Surrogate-model predictions

{"formula": "diamond cubic Si", "sg": "Fd-3m", "case": "interstitial Si next to interstitial vanadium (V, which isn't a vacancy)", "xc": "ML-predicted HSE06", "remark": "shallow levels aren't counted", "(0/-) CTL above the VBM [eV]": 1.1}
{"formula": "baddeleyite-type HfO₂", "case": "Be-for-Hf substitution neighboring a Sn-for-Hf substitution", "xc": "ML-HSE06", "remark": "shallow levels aren't counted", "(2-/4-) CTL above the VBM [eV]": 4.74}
{"formula": "B1 MgO", "case": "C-for-Mg substitution neighboring the O vacancy", "xc": "surrogate HSE06", "remark": "shallow levels aren't counted", "(2-/3-) CTL above the VBM [eV]": 6.51}
{"formula": "wurtzite ZnO", "sg": "P63mc", "case": "P on O's site next to interstitial H", "xc": "ML-estimated HSE06", "remark": "shallow levels aren't counted", "(2+/+) CTL above the VBM [eV]": 0.45}
{"formula": "wurtzite AlN", "sg": "P6₃mc", "case": "Li-for-Al substitution neighboring interstitial C", "xc": "ML-HSE06", "remark": "shallow levels aren't counted", "(2-/4-) CTL above the VBM [eV]": 5.05}
{"formula": "sinoite (Si₂N₂O)", "case": "S-for-N substitution neighboring an Y-for-Si substitution", "xc": "ML-estimated HSE06", "remark": "shallow levels aren't counted", "(+/0) CTL above the VBM [eV]": 0.8}
{"formula": "monoclinic Ga₂O₃", "case": "Li-for-Ga substitution neighboring interstitial Cu", "xc": "ML-predicted HSE06", "remark": "shallow levels aren't counted", "(2+/+) CTL above the VBM [eV]": 0.38}
{"formula": "baddeleyite (ZrO₂)", "case": "Ag-for-Zr substitution neighboring a Sn-for-Zr substitution", "xc": "ML-predicted HSE06", "remark": "shallow levels aren't counted", "(0/-) CTL above the VBM [eV]": 0.92}
{"formula": "rutile GeO₂", "case": "F-for-O substitution neighboring interstitial C", "xc": "ML-HSE06", "remark": "shallow levels aren't counted", "(2+/+) CTL above the VBM [eV]": 2.27}
{"formula": "α-Al2O3", "sg": "R-3c", "case": "C on O's site next to interstitial Cu", "xc": "estimated HSE06", "remark": "shallow levels aren't counted", "(3+/+) CTL above the VBM [eV]": 2.27}
{"formula": "monoclinic InGaZnO₄", "sg": "P2/m", "case": "Fe-for-Zn substitution neighboring a Mg-for-Ga substitution, ordered arrangement of the alloy atoms", "xc": "ML-predicted HSE06", "remark": "shallow levels aren't counted", "(0/-) CTL above the VBM [eV]": 2.59}
{"formula": "CaF2", "sg": "Fm-3m", "case": "Be on Ca's site next to Ge on Ca's site", "xc": "surrogate HSE06", "remark": "shallow levels aren't counted", "(0/2-) CTL above the VBM [eV]": 7.62}
{"formula": "c-BN", "case": "Be-for-B substitution neighboring a Lu-for-B substitution", "xc": "estimated HSE06", "remark": "shallow levels aren't counted", "(+/0) CTL above the VBM [eV]": 0.6}
{"formula": "zinc-blende GaAs", "sg": "F-43m", "case": "Ga on As's site next to Ge on Ga's site", "xc": "surrogate HSE06", "remark": "shallow levels aren't counted", "(+/0) CTL above the VBM [eV]": 0.11}
{"formula": "anatase TiO₂", "case": "Ga-for-Ti substitution neighboring a S-for-O substitution", "xc": "ML-predicted HSE06", "remark": "shallow levels aren't counted", "(5+/3+) CTL above the VBM [eV]": 1.87}
{"formula": "α-Ge", "case": "C on a lattice site neighboring Te on a lattice site", "xc": "ML-HSE06", "remark": "shallow levels aren't counted", "(+/0) CTL above the VBM [eV]": 0.5}